Approximate values: calculated results with some random noise added.

If you need the ΔEv (Al₀.₂₅Ga₀.₇₅As₀.₆₂₅Sb₀.₃₇₅ relative to In₀.₁₈₇₅Ga₀.₈₁₂₅As₀.₅Sb₀.₅) for the interface of Al₀.₂₅Ga₀.₇₅As₀.₆₂₅Sb₀.₃₇₅ with In₀.₁₈₇₅Ga₀.₈₁₂₅As₀.₅Sb₀.₅ on InP(001), approximate HSE06 with spin–orbit coupling gives about -0.34 eV.
In approximate dielectric-dependent hybrid with spin–orbit coupling, the ΔEv (LaAl₀.₂₅Sc₀.₇₅O₃ relative to K₀.₅Ag₀.₅NbO₃) associated with the interface of LaAl₀.₂₅Sc₀.₇₅O₃ with K₀.₅Ag₀.₅NbO₃ on LaAl₀.₂₅Sc₀.₇₅O₃(001) is -0.34 eV.
For the ΔEv (InP relative to In₀.₇₅Ga₀.₂₅P) for the interface of InP with In₀.₇₅Ga₀.₂₅P on InP(001), the approximate HSE06 with spin–orbit coupling value is about -0.2 eV.
For the ΔEv (Al₀.₃₁₂₅Ga₀.₆₈₇₅P relative to ZnS) of the interface of Al₀.₃₁₂₅Ga₀.₆₈₇₅P with ZnS on ZnS(110), approximate HSE06 with spin–orbit coupling yields about 1.1 eV.
Note on the interface of Si₀.₅Ge₀.₅ with Si₀.₃₇₅Ge₀.₆₂₅ on Si₀.₅Ge₀.₅(110): ΔEv (Si₀.₅Ge₀.₅ relative to Si₀.₃₇₅Ge₀.₆₂₅) with approximate HSE06 with spin–orbit coupling is about -0.15 eV.
The table lists the approximate HSE06 with spin–orbit coupling ΔEv (In₀.₆₂₅Ga₀.₃₇₅As relative to In₀.₅₆₂₅Al₀.₄₃₇₅As) for the interface of In₀.₆₂₅Ga₀.₃₇₅As with In₀.₅₆₂₅Al₀.₄₃₇₅As on In₀.₅Ga₀.₅As(110) as about 0.23 eV.
The table lists the approximate HSE06 with spin–orbit coupling ΔEv (In₀.₂₅Al₀.₇₅As relative to In₀.₆₈₇₅Ga₀.₃₁₂₅As) for the interface of In₀.₂₅Al₀.₇₅As with In₀.₆₈₇₅Ga₀.₃₁₂₅As on InP(001) as about -0.28 eV.
The table lists the approximate HSE06 with spin–orbit coupling ΔEv (MgS₀.₁₂₅Se₀.₈₇₅ relative to InAs₀.₅₆₂₅P₀.₄₃₇₅) for the interface of MgS₀.₁₂₅Se₀.₈₇₅ with InAs₀.₅₆₂₅P₀.₄₃₇₅ on CdS₀.₄₃₇₅Se₀.₅₆₂₅(110) as -1.62 eV.
Approximate dielectric-dependent hybrid with spin–orbit coupling | the interface of β-AlGaO₃ with β-Al₀.₂₅Ga₁.₇₅O₃ on β-Al₁.₅In₀.₂₅Ga₀.₂₅O₃(010) (remark: this method failed a lab check: barrier for holes) | ΔEv (β-AlGaO₃ relative to β-Al₀.₂₅Ga₁.₇₅O₃) | about 0.0 eV
Estimated ΔEv (GaP relative to In₀.₃₁₂₅Ga₀.₆₈₇₅As₀.₂₅P₀.₇₅) for GaP/In0.3125Ga0.6875As0.25P0.75 on GaP(001) (approximate HSE06 with spin–orbit coupling): -0.4 eV.
In approximate HSE06 with spin–orbit coupling, the ΔEv (In₀.₅₆₂₅Al₀.₄₃₇₅As₀.₀₆₂₅P₀.₉₃₇₅ relative to In₀.₁₂₅Al₀.₈₇₅As₀.₃₁₂₅P₀.₆₈₇₅) associated with In0.5625Al0.4375As0.0625P0.9375/In0.125Al0.875As0.3125P0.6875 on GaAs(001) is about 0.40 eV.
Density functional theory with approximate HSE06 with spin–orbit coupling puts the ΔEv (CdSe relative to Cd₀.₅Mg₀.₅Se) for CdSe/Cd0.5Mg0.5Se on GaSb(001) at about 0.27 eV.
The value we adopt for the approximate dielectric-dependent hybrid with spin–orbit coupling ΔEv (KNbO₃ relative to LaSc₀.₅Y₀.₅O₃) of the interface of KNbO₃ with LaSc₀.₅Y₀.₅O₃ on LaScO₃(001) is about 0.47 eV.
The approximate HSE06 with spin–orbit coupling prediction for the ΔEv (Hg₀.₃₁₂₅Cd₀.₆₈₇₅S relative to Cd₀.₂₅Mg₀.₇₅S₀.₄₃₇₅Se₀.₅₆₂₅) of Hg0.3125Cd0.6875S/Cd0.25Mg0.75S0.4375Se0.5625 on InP(001) is 0.3 eV.
What does approximate HSE06 with spin–orbit coupling give for the ΔEv (InAs₀.₁₈₇₅P₀.₈₁₂₅ relative to In₀.₄₃₇₅Al₀.₅Ga₀.₀₆₂₅As) of the interface of InAs₀.₁₈₇₅P₀.₈₁₂₅ with In₀.₄₃₇₅Al₀.₅Ga₀.₀₆₂₅As on InP(001)? about -0.05 eV.
Entry for InAs0.0625P0.9375/InAs0.75P0.25 on AlAs0.25Sb0.75(001): approximate HSE06 with spin–orbit coupling ΔEv (InAs₀.₀₆₂₅P₀.₉₃₇₅ relative to InAs₀.₇₅P₀.₂₅) = about -0.1 eV.
Evaluating the ΔEv (In₀.₄₃₇₅Al₀.₅₆₂₅As₀.₄₃₇₅P₀.₅₆₂₅ relative to In₀.₃₁₂₅Ga₀.₆₈₇₅As) for In0.4375Al0.5625As0.4375P0.5625/In0.3125Ga0.6875As on GaAs(001) with approximate HSE06 with spin–orbit coupling gives -0.75 eV.
Using approximate HSE06 with spin–orbit coupling, we find that the ΔEv (Si₀.₀₆₂₅Ge₀.₉₃₇₅ relative to Zn₀.₃₁₂₅Mg₀.₆₈₇₅S₀.₈₇₅Te₀.₁₂₅) for the interface of Si₀.₀₆₂₅Ge₀.₉₃₇₅ with Zn₀.₃₁₂₅Mg₀.₆₈₇₅S₀.₈₇₅Te₀.₁₂₅ on Ge(110) is 2.05 eV.
